crystal  functional  interface energy [J/m²]
ZrCo2 on Ge(001)  ML-DFT (r2SCAN)  0.48
Si(110) with a LaC2 overlayer, with Sc segregation  ML-DFT (r2SCAN)  -0.18
Ge(111) with an IrSn overlayer  ML-DFT (r2SCAN)  0.42
O-terminated diamond(100) with a PtIn2 overlayer  ML-DFT (r2SCAN)  -1.48
ZnS(110) with a TiPt3 overlayer  ML-DFT (r2SCAN)  1.26
GaP(100) with a WSi2 overlayer  ML-DFT (r2SCAN)  1.91
InGaAs2(001) with a Rh2Sb overlayer  ML-DFT (r2SCAN)  0.56
SiGe(110) with a V3B2 overlayer  ML-DFT (r2SCAN)  1.32
MgEr on c-BN(001)  ML-DFT (r2SCAN)  1.82
AlGaN2(10-10) with an ErSi overlayer  ML-DFT (r2SCAN)  0.86
InGaP2(001) with a TiB2 overlayer  ML-DFT (r2SCAN)  1.79
AlN(10-10) with a Hf5Si3 overlayer  ML-DFT (r2SCAN)  2.07